Calculated results with some random noise added

Formula & Space group & System & Method & Remark & Result \\
\hline
Si & - & Ge_Si-Cl_i complex & approximate HSE06 & - & binding energy of the complex (positive means attraction) for neutral pair from neutral constituents -0.25 eV \\
HfO4Si & I4_1/amd & Y_Hf-H_i complex & approximate HSE06 & - & binding energy of the complex (positive means attraction) for Y_Hf^{0} + H_i^{+} ⇌ (Y_Hf–H_i)^{+} -0.11 eV \\
hexagonal La2O3 & P-3m1 & Hf_La center & approximate HSE06 & - & (+/-) transition level above the valence band 5.13 eV \\
GaN & - & Sn_i diffusion, q=+2 & approximate r2SCAN & - & migration barrier in the (0 0 1) plane 1.02 eV \\
alpha-quartz O2Si & - & Hf_Si-O_i complex & approximate HSE06 & Hf_Si–O_i(+1) is lower with its parts further apart & (2+/+) double donor level above the valence band 0.94 eV \\
O2Sn & P4_2/mnm & diffusion of Sn-site Ge via Sn vacancies, rutile, q=-4 & approximate r2SCAN & r2SCAN's barrier changed by -0.31 eV from the smaller supercell to the larger, so it may not be converged in the cell's size & 3D migration barrier 2.34 eV \\
CSi & P6_3mc & diffusion of Si-site Te via Si vacancies, 4H, q=+1, unpaired electrons: 1 & approximate HSE06 & - & migration barrier in the (0 0 1) plane 5.6 eV \\
cubic In2O3 & - & Ge_In-Ge_In complex & approximate HSE06 & - & binding energy of the complex (positive means attraction) for Ge_In^{+} + Ge_In^{+} ⇌ (Ge_In–Ge_In)^{2+} -0.73 eV \\
m-HfO2 & - & N_O-Sr_Hf complex & approximate HSE06 & N_O–Sr_Hf(0) has rearranged away from the named sites; the host may rearrange around N_O–Sr_Hf(0) & (2+/0) transition level below the conduction band 3.76 eV \\
C & Fd-3m & Al on C's site next to Al on C's site & approximate HSE06 & - & (-/2-) double acceptor level above the valence band 4.48 eV \\
TiC & Fm-3m & He migration by the interstitial mechanism, rock-salt & approximate r2SCAN & - & 3D migration barrier 0.47 eV \\
O4SiZr & I4_1/amd & F_i diffusion, zircon-type, q=+1 & approximate r2SCAN & At the highest saddle the closed shell isn't the lowest electronic state & ΔE_m ([0 1 0] direction) 1.68 eV \\
ordered Si0.5Ge0.5 & F-43m & Sn_i diffusion, ordered zinc-blende, q=+2 & approximate r2SCAN & In r2SCAN, at the highest saddle, a mostly empty level lies below the host's valence edge, so the defect may not quite hold this charge there; At the highest saddle the closed shell isn't the lowest electronic state & 3D migration barrier 1.6 eV \\
AsGa & - & Zn_Ga-V_Ga complex & approximate HSE06 & Zn_Ga–v_Ga(0) can rearrange into a lower defect; the host may rearrange around Zn_Ga–v_Ga(0); Zn_Ga–v_Ga can rearrange into a lower defect; v_Ga can rearrange into a lower defect & binding energy of the complex (positive means attraction) for Zn_Ga^{-} + V_Ga^{0} + h⁺ ⇌ (Zn_Ga–V_Ga)^{0} 0.5 eV \\
WSe2 & P63/mmc & Cr migration by the interstitial mechanism, bulk 2H, charge +1, unpaired electrons: 5 & approximate HSE06 & - & migration barrier in the (0 0 1) plane 0.94 eV \\
α-Al2O3 & - & La_Al-V_Al complex & approximate HSE06 & La_Al–v_Al(-3) may not be converged; La_Al–v_Al can rearrange into a lower defect; v_Al can rearrange into a lower defect & binding energy of the complex (positive means attraction) for La_Al^{0} + V_Al^{3-} ⇌ (La_Al–V_Al)^{3-} 1.09 eV \\
InP & - & Be_In-P_In complex & approximate HSE06 & - & binding energy of the complex (positive means attraction) for E_F = E_v + E_g/2 0.67 eV \\
beta-Ga2O3 & - & Zn_Ga-V_Ga complex & approximate HSE06 & Zn_Ga–v_Ga(+1) can rearrange into a lower defect; the host may rearrange around Zn_Ga–v_Ga(+1); Zn_Ga–v_Ga can rearrange into a lower defect; v_Ga(+1) can rearrange into a lower defect; the host may rearrange around v_Ga(+1); v_Ga can rearrange into a lower defect & binding energy of the complex (positive means attraction) for Zn_Ga^{0} + V_Ga^{+} ⇌ (Zn_Ga–V_Ga)^{+} 1.09 eV \\
CdTe & - & Na_Cd-Na_Cd complex & approximate HSE06 & - & binding energy of the complex (positive means attraction) for Na_Cd^{-} + Na_Cd^{-} ⇌ (Na_Cd–Na_Cd)^{2-} -0.41 eV \\
GaSb & - & Na_i diffusion, q=+1 & approximate r2SCAN & - & 3D migration barrier 0.91 eV \\
MgO & - & Na_Mg-Sc_Mg complex & approximate HSE06 & - & binding energy of the complex (positive means attraction) for Na_Mg^{-} + Sc_Mg^{+} ⇌ (Na_Mg–Sc_Mg)^{0} 0.5 eV \\
AlN & - & O_N-V_N complex & approximate HSE06 & - & acceptor ionization energy (0/-) 4.64 eV \\
ordered Hf0.5Zr0.5O2 & Pc & La_Hf-Ti_Hf complex, ordered alloy & approximate HSE06 & - & binding energy of the complex (positive means attraction) for La_Hf^{0} + Ti_Hf^{0} ⇌ (La_Hf–Ti_Hf)^{0} 0.03 eV \\
sinoite (N2OSi2) & - & B_Si-N_O complex & approximate HSE06 & - & binding energy of the complex (positive means attraction) for B_Si^{-} + N_O^{0} ⇌ (B_Si–N_O)^{-} 0.2 eV \\